ML estimates for materials that may not exist.

Compound & Symmetry & Case & Functional & Lattice thermal conductivity in 100 nm grains [W/(m K)] \\
\hline
CuLuO2 & P63/mmc, no. 194 & T = 300 K & ML-r2SCAN & 9 \\
Li2CaO2 & Immm & at 300 K & ML-r²SCAN+U & 8 \\
VNb2O5 & C2/c, no. 15 & T = 300 K & ML-r²SCAN+U & 7 \\
Ni5V3Nb4Na3O24 & P21/c, no. 14 & T = 300 K & ML-r²SCAN+U & 1.9 \\
AgIn3As2Se2 & P-4m2 & at 300 K & ML-r²SCAN+rVV10 & 1.2 \\
Ra3Fe2O6 & I4/mmm & at 300 K & ML-r²SCAN+U & 3.1 \\
Zn4OCl6 & P63mc, no. 186 & T = 300 K & ML-r²SCAN+rVV10 & 0.9 \\
Sr3CaS4 & Cmmm & at 300 K & ML-r²SCAN+rVV10 & 5 \\
HfCr3Li2F8 & Pmna, no. 53 & T = 300 K & ML-r2SCAN & 1.8 \\
GeNiF6 & R-3 & at 300 K & ML-r²SCAN+U & 7 \\
Bi2CaTe4 & R-3m, no. 166 & T = 300 K & ML-r²SCAN+rVV10 & 1.5 \\
WCaSr2N4 & Fddd, no. 70 & T = 300 K & ML-r2SCAN & 1.4 \\
FeZr2S5 & C2/c & at 300 K & ML-r2SCAN & 1.6 \\
AcCoFeO4 & Imma, no. 74 & T = 300 K & ML-r²SCAN+U & 2.6 \\
NbLi2NaO4 & Pmn21, no. 31 & T = 300 K & ML-r2SCAN & 4 \\
NiBaAs2O7 & P-1, no. 2 & T = 300 K & ML-r²SCAN+U & 1.8 \\
Al2Si2Se7 & C2/c & at 300 K & ML-r2SCAN & 1.7 \\
NdMnO3 & Pnma & at 300 K & ML-r²SCAN+U & 4.2 \\
BaSr2Mn2Te4O14 & C2 & at 300 K & ML-r²SCAN+U & 1.1 \\
BiTeS2 & P21/m, no. 11 & T = 300 K & ML-r²SCAN+rVV10 & 1.0 \\
LaPO4 & I41/amd & at 300 K & ML-r2SCAN & 7 \\
BiLaCaTe & R3m, no. 160 & T = 300 K & ML-r2SCAN & 3.2 \\
Bi2CaS4 & Pnma, no. 62 & T = 300 K & ML-r²SCAN+rVV10 & 1.1 \\
Si8C8H3 & P63, no. 173 & T = 300 K & ML-r2SCAN & 26 \\
UCrO4 & Pbcn, no. 60 & T = 300 K & ML-r²SCAN+U & 6 \\
GaPO4 & C2/m & at 300 K & ML-r2SCAN & 5 \\
FeLi2F5 & C2/c, no. 15 & T = 300 K & ML-r²SCAN+U & 1.9 \\
CoF2 & Pa-3 & at 300 K & ML-r²SCAN+U & 5 \\
PdPtI4 & P-1 & at 300 K & ML-r²SCAN+rVV10 & 0.7 \\
Nd7Fe3O13Cl & R3c, no. 161 & T = 300 K & ML-r²SCAN+U & 1.2 \\
Ga4Sb2O9 & Pbam, no. 55 & T = 300 K & ML-r2SCAN & 2.7 \\
TiCdBaO4 & I4mm, no. 107 & T = 300 K & ML-r2SCAN & 2.2 \\